# Output of a DFT surrogate for known or invented materials (not calculations)

ML-DFT (r2SCAN) gives Al2In5Ti4 [No. 10] an unscreened plasma frequency of 1.84 eV. ML-DFT (r2SCAN) gives MgCu4Hg2F24 [I4/mcm] a hole effective mass mp* of 4.2 m_0.